# Values estimated by a neural network for known or invented materials (not first-principles results)

Calculations on crystalline PtTa in contact with HfO$_2$, with 4.5 O/nm² at the interface with ML-DFT-r2SCAN (remark: a learned potential made the glass; this method failed a lab check) yield a metal gate effective work function of 4.57 eV.
Calculations on the (211) surface of Pd2AuTe (space group P4/mmm) with ML-DFT-r2SCAN yield a surface energy of 0.53 J/m2.
Calculations on the LiI(110) [Fm$\bar{3}$m]/MgSiAs$_2$(110) [I$\bar{4}$2d] interface with ML-r2SCAN+rVV10 with HSE06 band edges yield a band offset VBM(LiI) − VBM(MgSiAs$_2$) of -1.49 eV.
With ML-DFT-HSE06, we obtain for CuSi$_4$O$_8$Al$_2$Cl (space group P2$_1$/m) an estimated E$_g$ of 3.24 eV.
Calculations on 2L-VNi$_2$Se$_3$ with ML-r2SCAN+rVV10 (remark: this method failed a lab check) yield a work of separation W$_{sep}$ of 0.355 J/m2.
With ML-DFT-r2SCAN, we obtain for HfRhIrSn (space group F-43m) a G of 37.8 GPa.
Calculations on glassy ScAlGeMgO$_x$ (Sc:Al:Ge:Mg = 43:41:8:8) with ML-DFT-r2SCAN (remark: a learned potential made the glass) yield a formation energy of -3.23 eV per atom.
With ML-DFT-r2SCAN, we obtain for Ti$_2$VS$_6$ (space group C2/m) a Drude plasma frequency of 1.52 eV.
Calculations on the CaSnO$_3$(001)–NiAl(110) interface with ML-r2SCAN+rVV10 with HSE06 band edges yield an n-type Schottky barrier height of 0.45 eV.
With ML-r2SCAN+rVV10, we obtain for the Mo-terminated Mo$_2$B(001)–CuZn(110) interface (remark: this method failed a lab check) a W$_{sep}$ of 3.93 J/m2.
With ML-DFT-r2SCAN, we obtain for Sn2As5 (space group P-1) a G of 19.5 GPa.
With ML-r2SCAN+rVV10 with HSE06 band edges, we obtain for an arsenic-on-sulfur substitution in GeS$_2$ (space group P2$_1$/c) (at the defect's most favorable μ limit) (remark: further charges may be stable) a formation energy for E$_F$ in the middle of the band gap of 1.14 eV.
Calculations on CsTlZrF$_6$ (space group P312) with ML-DFT-r2SCAN yield a hole effective mass m$_p$* of 6.9 m₀.
Calculations on Sr$_6$CdBi$_2$O$_{10}$ (space group Aea2) with ML-r2SCANh yield a low-frequency dielectric constant of 16.8.
Calculations on K(100) [Im$\bar{3}$m] on a CuGaSe$_2$(101) [I$\bar{4}$2d] substrate with ML-r2SCAN+rVV10 with HSE06 band edges (remark: this method failed a lab check) yield an n-type Schottky barrier height of 0.18 eV.
With ML-DFT-HSE06, we obtain for glassy LaYSiTiO$_x$ (La:Y:Si:Ti = 60:21:13:6) (remark: a learned potential made the glass) an estimated band gap (tail states included) of 4.96 eV.
With ML-r2SCAN with HSE06 band edges, we obtain for a WSi$_2$/β-Ga$_2$O$_3$($\bar{2}$01) Schottky contact (remark: this method failed a lab check) an n-type Schottky barrier height of -0.05 eV.
With ML-DFT-r2SCAN, we obtain for the Sc$_2$ZrSn(010) surface (space group Cmcm) a fluorine adsorption energy calculated with the r²SCAN functional of -2.37 eV.
With ML-DD-RSH-CAM, we obtain for a hydrogen interstitial defect in TlCuPS$_3$ (space group P2$_1$/c) (remark: further charges may be stable) an ε(+1/0) − E$_v$ of 1.84 eV.
With ML-DFT-r2SCAN, we obtain for GeSi$_2$Se$_6$ (space group C2/c) a low-frequency dielectric constant of 9.3.
With ML-DFT-HSE06, we obtain for DyMg24Mn7Sn3Te33Se2 (space group P31m) (remark: 4f levels left out) an estimated E$_g$ of 1.58 eV.
Calculations on Pt$_3$Sn(111)/monolayer HfS$_2$ with ML-r2SCAN+rVV10 yield an unrelaxed W$_{sep}$ of 0.82 J/m2.
Calculations on DyTa$_3$S$_6$ (space group P6$_3$22) with ML-DFT-r2SCAN yield a K$_0$ of 94 GPa.
Calculations on Lu$_3$Ti in contact with ZrO$_2$ with ML-DFT-r2SCAN (remark: a learned potential made the glass) yield a rigid work of separation of 4.90 J/m2.
With ML-r2SCAN+rVV10, we obtain for glassy Ge–Te–S (14 at.% Ge, 9 at.% Te and 77 at.% S) (remark: a learned potential made the glass) a dens. of 2.73 g/cm^3.
Calculations on the Y$_2$ZrMn$_3$(0001) surface (space group P$\bar{3}$m1) with ML-DFT-r2SCAN yield a surface energy of 1.23 J/m2.
With an ML model of a dielectric-dependent hybrid with spin–orbit coupling, we obtain for β-Al$_{0.75}$Ga$_{1.25}$O$_3$/β-Al$_{0.75}$In$_{0.5}$Ga$_{0.75}$O$_3$, coherently strained to (010)-oriented β-Al$_{1.25}$In$_{0.5}$Ga$_{0.25}$O$_3$ (remark: this method failed a lab check) a band offset VBM(β-Al$_{0.75}$Ga$_{1.25}$O$_3$) − VBM(β-Al$_{0.75}$In$_{0.5}$Ga$_{0.75}$O$_3$) of 0.00 eV.
With ML-DFT-r2SCAN, we obtain for an oxygen-site vacancy in Ba$_3$Al$_2$O$_7$ (space group P$\bar{6}$2c) (remark: further charges may be stable) an ε(+1/0) − E$_v$ of 1.08 eV.
With ML-DFT-r2SCAN, we obtain for Li$_2$Sr$_2$Si$_5$O$_{13}$ (space group P$\bar{1}$) (remark: without LO-TO splitting) a highest-frequency Γ mode without LO–TO splitting of 1154 1/cm.
With ML-r2SCAN+rVV10, we obtain for monolayer HfS2 on Co(0001) an unrelaxed W$_{sep}$ of 1.17 J/m2.
Calculations on interstitial sulfur (S$_{\mathrm{i}}$) diffusion in Mg$_2$HgTeS$_2$ (space group Cmc2$_1$) (path: the easiest) with ML-r2SCAN+rVV10 on a learned potential's paths yield a migration energy barrier of 0.53 eV.
Calculations on the Ta$_{0.9}$Hf$_{0.1}$O$_{2.45}$/Si interface with ML-r2SCAN with hybrid band edges (remark: a learned potential made the glass; this method failed a lab check) yield a band offset CBM(Ta$_{0.9}$Hf$_{0.1}$O$_{2.45}$) − CBM(Si) of 0.67 eV.